Approximate values from a learned model for possibly hypothetical materials (not simulated directly).

According to ML-HSE06+SOC, the interface of Al0.875Ga0.125N with In0.125Ga0.875N, strained to AlN (0001) (remark: this method failed a lab check) has a valence band offset of Al0.875Ga0.125N with respect to In0.125Ga0.875N of -1.0 eV.